The following values are all machine-learning estimates of the named functional's results, rather than calculations or measurements. Some random noise has been added.

Modelling the La-on-Ga substitution directly beside C on the Ga sublattice in GaN (remark: all defects neutral) with ML-predicted HSE06, one finds that the pairwise binding energy is 1.9 eV.
The ML-predicted HSE06 functional places the defect-pair binding energy (all species neutral, positive for attraction) for the nearest-neighbour configuration of the Be_Sr substitutional defect and the Pt-on-Sr substitution in SrTiO3 at about 0.32 eV.
For a system consisting of one Mo atom in place of a host Ga atom and the H_i defect on neighbouring sites in zinc-blende GaSb, the ML-predicted HSE06 binding energy (separated minus paired, all defects neutral) is about 1.5 eV.
For a system consisting of one vanadium atom in an interstitial position with a single N interstitial as its nearest neighbour in ZnS (F-43m), the ML-predicted HSE06 neutral-pair binding energy (positive when the pair is more stable than its separate neutral parts) is 5.71 eV.
Within the ML-predicted HSE06 approximation, the complex binding energy (sum of the two neutral formation energies minus that of the neutral pair) for wurtzite ZnO with Se occupying one O site sitting right next to a single Al interstitial takes the value -0.50 eV.
For the neutral complex binding energy for Li occupying one Ga site adjacent to the Cl_Sb substitutional defect in GaSb (F-43m), the ML-predicted HSE06 value is 2.0 eV.
ML-predicted HSE06 | the first-neighbour pair formed by a single Ta atom replacing Si and the Sb_C substitutional defect in 3C-SiC | pair binding energy (energy of the isolated neutral defects minus that of the neutral pair) | about 0.2 eV
ML-predicted HSE06 | one Bi atom in place of a host Al atom with the Bi_N substitutional defect as its nearest neighbour in wurtzite AlN | defect-pair binding energy (all species neutral, positive for attraction) | 0.63 eV
Next is Si at a site normally held by Sb as a nearest neighbour of La occupying one Ga site in zinc-blende GaSb, where ML-predicted HSE06 puts the pair binding strength (energy by which the neutral pair lies below its separate neutral constituents) at -0.1 eV.
Estimated binding energy for an interstitial B atom and an extra Mn atom between lattice sites in adjacent positions in the ZrSiO4 lattice (remark: all defects neutral) (ML-predicted HSE06): 1.2 eV.
Result for the nearest-neighbour pair of F occupying one O site and an extra Au atom between lattice sites in bixbyite Y2O3 (remark: all defects neutral), ML-predicted HSE06 level, defect-pair binding energy: 3.0 eV.
With ML-predicted HSE06, the pair binding energy (neutral charge states, negative if unbound) for the 1NN complex of the C_i defect with an interstitial C atom in 4H-SiC is about 2.42 eV.
Within the ML-predicted HSE06 approximation, the pair stabilization energy (energy saved by combining two neutral defects into a neutral complex) for the nearest-neighbour configuration of the O-on-F substitution and the Hf interstitial in fluorite CaF2 takes the value 8.06 eV.
For the neutral-pair binding energy of a complex of As at a site normally held by Se and C substituting for Se at nearest-neighbour separation in monolayer MoSe2, ML-predicted HSE06 yields 0.77 eV.
The ML-predicted HSE06 result for the binding energy (energy released when two neutral defects form a neutral pair) of GeO2 (P3121) with the P_O substitutional defect sitting right next to Ba substituting for Ge is about 2.5 eV.
If you need the pairwise binding energy for the first-neighbour pair formed by the Zn interstitial and one Li atom in an interstitial position in MoS2 (P63/mmc) (remark: all defects neutral), ML-predicted HSE06 gives about 0.7 eV.
For wurtzite ZnO with an extra B atom between lattice sites sitting right next to one P atom in place of a host Zn atom, the ML-predicted HSE06 binding energy (separated minus paired, all defects neutral) is 1.72 eV.
